Rough figures, taken from calculations and perturbed at random.

Q: What is the approximate r2SCAN+rVV10 with HSE06 band edges Ec − EF at the interface for indium phosphate (001) (Cmcm) contacted by Hf2Te(001) (C2/m) (remark: this method failed a lab check: a barrier's change between two metals on one substrate)? A: about 2.44 eV.
The approximate r2SCAN+rVV10 with HSE06 band edges functional places the Ec − EF at the interface for zinc phosphide (001) (P42/nmc) contacted by niobium carbide (100) (Fm-3m) (remark: this method failed a lab check: a barrier's change between two metals on one substrate) at 0.99 eV.
Approximate r2SCAN with HSE06 band edges Ec − EF at the interface for scandium arsenide in contact with H-terminated diamond(110) (remark: this method failed its lab check): 4.3 eV.
With approximate r2SCAN+rVV10 with HSE06 band edges, the Ec − EF at the interface for Y3TaO7(010) (C2221) contacted by LuIr2(100) (Fd-3m) (remark: this method failed a lab check: a barrier's change between two metals on one substrate) is about 0.25 eV.
Method: approximate r2SCAN+rVV10 with HSE06 band edges; property: Ec − EF at the interface; structure: I41/amd Sn(101) on C2/c Y2SiO5(20-1) (remark: this method failed a lab check: a barrier's change between two metals on one substrate); value: about 2.0 eV.
Approximate r2SCAN with HSE06 band edges Ec − EF at the interface for LaIr2 on AlGaN2(0001) (remark: this method failed its lab check): about -0.7 eV.
Applied to the germanium–a-Al0.8Sc0.2O1.5 interface (remark: a learned potential made the glass; this method failed its lab check), approximate r2SCAN with hybrid band edges gives the barrier height for electrons going from the semiconductor to the insulator as 3.0 eV.
Note on the β-NaFeO2-structured lithium gallate (010)–tin(100) interface: Ec − EF at the interface with approximate r2SCAN+rVV10 with HSE06 band edges is 1.6 eV.
The Ec − EF at the interface obtained with approximate r2SCAN with HSE06 band edges for Zr2Ni in contact with CdZnTe2(001) (remark: this method failed its lab check) is 0.77 eV.
The Ec − EF at the interface that approximate r2SCAN+rVV10 with HSE06 band edges assigns to P63mc Ru7B3(11-20) on Pmc21 ScAlN2(010) [wurtzite (10-10)] (remark: this method failed a lab check: a barrier's change between two metals on one substrate) is about 1.78 eV.
With exchange and correlation described by approximate r2SCAN+rVV10 with HSE06 band edges, the Ec − EF at the interface for zinc thioaluminate (110) (Fd-3m) contacted by rhodium(111) (Fm-3m) (remark: this method failed a lab check: a barrier's change between two metals on one substrate) is about 1.31 eV.
The entry for YNi3 in contact with β-Ga2O3(-201) (remark: this method failed its lab check) records the approximate r2SCAN with HSE06 band edges Ec − EF at the interface as -0.28 eV.
